Approximate values from a learned model:

* CdSnSb2 (space group I-42d): ML-hybrid DFT (HSE06) predicted E$_{gap}$ 0.19 eV
* K$_4$MgH$_3$C$_3$Cl$_{15}$ (space group No. 229): ML-hybrid DFT (HSE06) predicted E$_{gap}$ 4.88 eV
* GaZrF$_5$ (gallium zirconium fluoride) (space group No. 88): ML-hybrid DFT (HSE06) predicted E$_{gap}$ 4.69 eV
* Cu$_5$Ho$_5$S$_9$Te$_2$ (space group No. 194): ML-hybrid DFT (HSE06) (remark: 4f levels left out) predicted E$_{gap}$ 1.58 eV
* Cs$_5$AuI$_4$ (cesium gold iodide) (space group No. 12): ML-hybrid DFT (HSE06) predicted E$_{gap}$ 4.06 eV
* CoCu$_4$P$_3$S$_7$Sn (space group No. 74): ML-hybrid DFT (HSE06) predicted E$_{gap}$ 0.82 eV
* tetragonal Al6DyN2 (space group P4_2/mnm): ML-hybrid DFT (HSE06) (remark: 4f levels left out) predicted E$_{gap}$ 0.00 eV
* Lu15ScO24 (space group C2): ML-hybrid DFT (HSE06) predicted E$_{gap}$ 5.47 eV
* SrTl2O4 (space group Pnma): ML-hybrid DFT (HSE06) predicted E$_{gap}$ 1.47 eV
* Sc$_2$Ga$_3$N$_5$ (scandium gallium nitride) (space group No. 194): ML-G0W0 with spin-orbit coupling predicted E$_{gap}$ 2.16 eV
* CsSbTe$_2$ (space group No. 11): ML-hybrid DFT (HSE06) predicted E$_{gap}$ 1.25 eV
* Bi$_2$BrCaCdIO$_4$ (space group No. 54): ML-G0W0 with spin-orbit coupling predicted E$_{gap}$ 2.87 eV